Estimated by a model fitted to DFT

* 3C-SiC, substitutional W on the Si sublattice diffusing with a Si vacancy carrying total charge +3: ML-predicted r2SCAN energy barrier for diffusion (excluding formation) 5.46 eV
* rutile GeO2, As interstitial in charge state -1: ML-HSE06 diffusion barrier 1.07 eV
* zinc-blende GaP, Co interstitial [0]: ML-HSE06 energy barrier for diffusion (excluding formation) 0.4 eV
* ZnSe in F-43m, -2 state of substitutional Zr on the Zn sublattice diffusing with a Zn vacancy, zinc-blende: estimated r2SCAN long-range migration barrier 1.65 eV
* AlN, +3 state of the Cl_N-V_N pair, wurtzite: surrogate r2SCAN migration enthalpy 4.53 eV
* ZnO in P63mc, O-site P with an adjacent O vacancy in charge state +3, wurtzite: surrogate r2SCAN migration enthalpy 1.65 eV
* rhombohedral LiTaO3, interstitial As atoms with charge +1: estimated r2SCAN activation energy for migration 0.96 eV
* diamond, Au_i^0: estimated HSE06 migration barrier 4.64 eV